Surrogate-model predictions

| Crystal | Theory | Remark | Work of separation [J/m^2] |
|---|---|---|---|
| orthorhombic YSi(010) deposited on γ′-Cu3Al(100) | ML-estimated r2SCAN+rVV10 | - | 2.21 |
| fcc Rh(111) deposited on trigonal TiTe2(0001) | ML-estimated r2SCAN+rVV10 | - | 1.81 |
| P63/mmc Ru(10-10) on P63/mmc Nb4AlC3(0001) | ML-estimated r2SCAN+rVV10 | - | 5.82 |
| orthorhombic LaRh(010) deposited on orthorhombic AlInN2(100) [wurtzite (11-20)] | ML-estimated r2SCAN+rVV10 | this method failed a lab check: work of separation | 2.41 |
| hexagonal NbAu2(10-10) deposited on monoclinic ZnV2O6(001) | ML-estimated r2SCAN+rVV10 | this method failed a lab check: work of separation | 2.84 |
| interface between NiAl(110) and Al2SiO5(101) (andalusite structure) | ML-estimated r2SCAN+rVV10 | this method failed a lab check: a work of adhesion's change between two substrates | 0.86 |
| 1:2 ordered perovskite Ba3MgNb2O9(0001) deposited on rhombohedral InF3(01-12) | ML-estimated r2SCAN+rVV10 | - | 0.86 |
| Pm-3m TiRu(100) on I-42d AgGaTe2(101) | ML-estimated r2SCAN+rVV10 | this method failed a lab check: work of separation | 2.6 |
| cubic V3Ge(111) deposited on body-centered tetragonal In(101) | ML-estimated r2SCAN+rVV10 | - | 2.75 |
| monoclinic TiO(20-1) deposited on rhombohedral CuGaO2(01-12) | ML-estimated r2SCAN+rVV10 | this method failed a lab check: work of separation | 2.07 |
| cubic LaH2(111) deposited on tetragonal Sn(101) | ML-estimated r2SCAN+rVV10 | - | 1.47 |
| Fm-3m TaN(100) on I41md TaP(103) | ML-estimated r2SCAN+rVV10 | - | 2.39 |